Estimated by a model fitted to DFT

* CdZnTe2(100) (P-4m2) [zincblende (110)]/Sr2Si(100) (Pnma) stack: estimated r2SCAN+rVV10 work of separation W_sep 1.12 J m-2
* SrHg(111) (Pm-3m)/TiSi2(010) (Fddd) stack: estimated r2SCAN+rVV10 work of separation W_sep 1.64 J m-2
* Cu3Al(021) (Pmmn)/YSF(0001) (P6_3/mmc) stack: estimated r2SCAN+rVV10 (remark: this method failed a lab check: work of separation) work of separation W_sep 0.67 J m-2
* TmAu(111) (Pm-3m)/NbIr(101) (P4/mmm) stack: estimated r2SCAN+rVV10 work of separation W_sep 3.14 J m-2